Ni2V3O8 (space group C2/m) was studied in ML-HSE06 hybrid DFT, where its electronic permittivity equals 5.54. Within ML-HSE06, on the structure from r2SCAN+U, Sm2W2O7 (space group C2/m) is found to have an electronic permittivity of 5.61. Within ML-r2SCAN meta-GGA, K2MgSiSe4 (space group I-42m) is found to have an electronic permittivity by r2SCAN of 4.34. Sr₄GaIrO₈ (space group #65) was studied in ML-HSE06 hybrid DFT, where its electronic permittivity equals 4.41. GaCrInO₆ (space group #102) was studied in ML-HSE06 hybrid DFT, where its electronic permittivity equals 6.91. Within ML-r2SCAN+U and HSE06, KNiSbO₄ (space group #5) is found to have an electronic permittivity of 3.13. Cr3SI3Br4 (space group P3m1) was studied in ML-r2SCAN meta-GGA, where its electronic permittivity by r2SCAN equals 5.79. Sr₂PN₃ (space group #64) was studied in ML-r2SCAN meta-GGA, where its electronic permittivity equals 4.75.